A fitted model's guesses for possibly hypothetical materials:

We ran ML-DFT-r2SCAN on triclinic Ga₂K₃Se₆Te₃Tm₃ [P1̄, #2] and found that its ν of the strongest IR band is 171 cm^-1.